Formula	Symmetry	Case	Method	E_f [eV]
La3FeO6	R-3	neutral O vacancy, O-rich	ML-r2SCAN	4.85
V2TiZnPb4O12	Pm	neutral O vacancy, O-rich	ML-r2SCAN	4.04
schiavinatoite (NbBO4)	-	neutral Nb vacancy, Nb-rich	ML-r2SCAN	15.92
Mn4GeSe2	I4/mmm	neutral Mn vacancy, Mn-rich	ML-r2SCAN	0.98
ZrMn3O6	R-3	neutral O vacancy, O-rich	ML-r2SCAN	4.03
Ca4As2Te	Pnma	neutral Te vacancy, Te-rich	ML-r²SCAN+rVV10	4.54
ZnFe2Mo3N	Fd-3m	neutral N vacancy, N-rich	ML-r2SCAN	2.31
Al3Nb12Sb8	P63/mcm	neutral Al vacancy, Al-rich	ML-r2SCAN	1.54
NbTi2O6	P42/mnm	neutral O vacancy, O-rich	ML-r2SCAN	5.73
Ti2ZrC2	C2/m	neutral C vacancy, C-rich	ML-r2SCAN	2.57
Ba2GeS4	Pnma	neutral S vacancy, S-rich	ML-r²SCAN+rVV10	1.89
InCu2Y2	P4/mbm	neutral Cu vacancy, Cu-rich	ML-r2SCAN	0.65
WAl2O5	P21/c	neutral Al vacancy, Al-rich	ML-r2SCAN	4.45
Ga2Pt2HfLa	P-3m1	neutral Hf vacancy, Hf-rich	ML-r2SCAN	3.00
AlFe2Nd	Pmma	neutral Al vacancy, Al-rich	ML-r2SCAN	2.06
La2Co2PdP4	P-4m2	neutral Pd vacancy, Pd-rich	ML-r2SCAN	1.15
Ag2BaGeS4	Ama2	neutral S vacancy, S-rich	ML-r²SCAN+rVV10	1.81
AlPdLu	P-62m	neutral Al vacancy, Al-rich	ML-PBEsol	2.09
Ta4Hf4Ba7RbO24	P-43m	neutral O vacancy, O-rich	ML-r2SCAN	7.15
CuY3GeS7	P63	neutral S vacancy, S-rich	ML-r²SCAN+rVV10	1.94
Cu6Gd2Ba4O13	Fmmm	neutral O vacancy, O-rich	ML-r2SCAN	1.93
Y5Ge2O12	C2/m	neutral Y vacancy, Y-rich	ML-r2SCAN	12.35
Y2AlGeC2	R3	neutral C vacancy, C-rich	ML-r2SCAN	0.73
RbGeNbS5	P-1	neutral S vacancy, S-rich	ML-r²SCAN+rVV10	0.78